{"formula": "Zr6Zn5Si", "sg": "Immm", "xc": "ML-r2SCAN meta-GGA", "ωp [eV]": 2.63}
{"formula": "orthorhombic IrSi (010) contact on tetragonal SnO2 (100)", "xc": "ML-r²SCAN+rVV10 with HSE06 band edges", "remark": "this method failed a lab check", "electron Schottky barrier [eV]": -0.31}